Estimates, from a fitted model

For each compound: ML-estimated band gap [eV]; ML-estimated Debye temperature [K]; ML-estimated atomic volume [Å³]
Li₂NiSn₀.₉Ge₂.₁S₈ [Fd-3m] is 1.70 312 19.87
Mg₀.₈₅Cd₀.₁₅S (magnesium cadmium sulfide) is 4.15 438 18.37
GdZnCl₅ (gadolinium zinc chloride) is 5.48 207 24.8
RbCdCO3Cl is 4.82 269 17.21
Ca6TeS5 is 4.04 377 24.6
Cr₄ZnAs₄S is 0.63 309 17.45
HgBaGeTe₄ is 1.20 140 35.2
TbBiO₃ (terbium bismuth oxide) is 2.84 288 15.25